CuCrF8 (I4/m, #87) was studied in ML-r²SCAN+U and HSE06, where its electronic dielectric constant equals 2.87.

Within ML-HSEsol, LaSbO4 (P2_1, #4) is found to have an electronic dielectric constant of 3.90.

K5SrTaP4 (Cc, #9) was studied in ML-r²SCAN and r²SCAN+rVV10, where its electronic dielectric constant equals 5.18.

Within ML-r2SCAN meta-GGA, SrPtO2 (C2/m, #12) is found to have a r2SCAN-calculated ε_inf of 5.13.

Within ML-HSE06, on the structure from r²SCAN, La2Pa3Ta3V2O23 (C2/c, #15) is found to have a high-frequency dielectric constant (HSE06) of 4.26.

SrCa3Sn3O10 (P63) was studied in ML-r2SCAN meta-GGA, where its r2SCAN-calculated ε_inf equals 3.70.

Mg14ZrSn7N20 (R3, #146) was studied in ML-r2SCAN meta-GGA, where its electronic dielectric constant equals 5.56.

Within ML-r2SCAN meta-GGA, Al3TaW3N8 (P6_3/mmc, #194) is found to have a r2SCAN-calculated ε_inf of 11.0.

Li3AlH6 (I-4m2) was studied in ML-r2SCAN meta-GGA, where its electronic dielectric constant equals 3.43.

Within ML-HSE06 hybrid DFT, Rb2Y3BO4N2 (R-3m, #166) is found to have an electronic dielectric constant of 3.56.

Within ML-r²SCAN and HSE06, CsRbIrF6 (P-1, #2) is found to have an electronic dielectric constant of 2.18.

CaPa2CO4 (R-3m, #166) was studied in ML-r2SCAN meta-GGA, where its r2SCAN-calculated ε_inf equals 7.39.